Properties predicted by machine learning for possibly hypothetical materials.

ML-DFT (r2SCAN) run on O9Ra3Rh2Y in P-3m1 finished: λ × ρ0 = 52.0 ×10⁻¹⁶ Ω m²
ML-DFT (r2SCAN) run on RaNb4O5F in P4/mmm finished: optical reflectivity R at 633 nm = 39.9 %